These calculated values have been blurred a little, so none is exact

approximate HSE06 gives the first-neighbour pair formed by an interstitial N atom and one Y atom in place of a host Al atom in w-AlN a transition level above valence band (+1/0) of 2.01 eV. approximate HSE06 gives a nearest-neighbor pair of F in place of one O atom and Al in place of one Hf atom in m-HfO2 (remark: the host may rearrange around Al_Hf–F_O(+2)) a +2/+1 level relative to the VBM of -0.11 eV. approximate HSE06 predicts that the Au_Si-N_Si complex in diamond cubic Si [Fd-3m] has a ε(+1/0) referenced to the valence band edge of 0.41 eV. approximate HSE06 gives a complex of B replacing a Si atom and Be on the Si site in 4H-SiC a ε(0/-1) above the valence band maximum of -0.32 eV. approximate HSE06 predicts that the N_O-Si_Al complex in rhombohedral LaAlO3 has a location of ε(+4/+1) above the valence band edge of 1.53 eV.